Estimated by a model fitted to DFT

bulk 2H-MoS2, N occupying one S site with an empty S lattice site as its nearest neighbour | ML-estimated HSE06 (remark: shallow levels aren't counted) | +1/0 thermodynamic level (from VBM) 0.25 eV
beta-Si3N4, complex of a Li atom occupying a Si site and a P_N substitution | ML-HSE06 (remark: shallow levels aren't counted) | ε(+3/+2) − E_V 0.71 eV
polar orthorhombic HfO2, Al on Hf's site next to Re on Hf's site | ML-HSE06 (remark: shallow levels aren't counted) | energy of the 0/-1 transition above the valence band top 4.11 eV
C (Fd-3m), Mn at an interstitial site directly beside B substituting for C | ML-HSE06 (remark: shallow levels aren't counted) | transition level above valence band (+1/0) 3.14 eV
bixbyite In2O3 (Ia-3), first-neighbour pair formed by the K_In substitutional defect and one K atom in place of a host In atom | ML-HSE06 (remark: shallow levels aren't counted) | -3/-4 thermodynamic level (from VBM) 2.13 eV
α-Al2O3, 1NN complex of Ca substituting for Al with P at a site normally held by O | ML-estimated HSE06 (remark: shallow levels aren't counted) | energy of the -1/-2 transition above the valence band top 4.4 eV
3C-SiC, Cl_C-Mn_C pair | ML-estimated HSE06 (remark: shallow levels aren't counted) | +1/0 level, VBM-referenced 2.14 eV
GaSb-I, substitutional Li on the Ga sublattice paired with a Li atom occupying a Ga site | ML-predicted HSE06 (remark: shallow levels aren't counted) | -2/-3 ionization level above the VBM 0.24 eV